Rough figures, taken from calculations and perturbed at random.

Next is Be on Al's site next to Zn on Al's site in wurtzite AlN (P63mc), where approximate hybrid DFT (HSE06) puts the complex binding energy (energy released on pairing) for neutral defects at 0.6 eV.
At the approximate hybrid DFT (HSE06) level, the complex binding energy (energy released on pairing) for neutral defects for a defect pair of Si substituting for Sb and Te substituting for Sb in GaSb is 0.61 eV.
System: a defect pair of Li substituting for Al and O substituting for N in AlN; functional: approximate hybrid DFT (HSE06); complex binding energy (energy released on pairing) for neutral defects: about 5.80 eV.
The approximate hybrid DFT (HSE06) value of the complex binding energy (energy released on pairing) for neutral defects for a defect pair of Ga substituting for Cd and In substituting for Cd in CdTe is about 0.1 eV.
Here the complex binding energy (energy released on pairing) for neutral defects for a defect pair of N substituting for C and O substituting for C in 4H-SiC (P63mc) is given by approximate hybrid DFT (HSE06) as about 0.52 eV.
The approximate hybrid DFT (HSE06) number for the complex binding energy (energy released on pairing) for neutral defects of a defect pair of Zn substituting for Ga and H at an interstitial site in GaSb is about 0.7 eV.
Density functional theory with approximate hybrid DFT (HSE06) puts the complex binding energy (energy released on pairing) for neutral defects for a defect pair of As substituting for Ge and H at an interstitial site in rutile GeO2 at 1.5 eV.
